# Approximate values from a learned model for known or invented materials

- wurtz-stannite Ag2CdSiS4, B_Si: ML-r2SCAN with HSE06 band edges (remark: further charges may be stable) transition level above valence band (0/-1) 0.39 eV